Estimates, from a fitted model

NiAsSe₀.₉₅S₀.₀₅ (space group P2₁3) possesses an ML-estimated a-axis lattice constant of 6.142 angstroms.
Mg₂Cs₂Se₁₂W₃ (space group P2₁3) possesses an ML-estimated a-axis lattice constant of 9.85 angstroms.
BaHoSF (space group P4/nmm) possesses an ML-estimated a-axis lattice constant of 4.656 angstroms.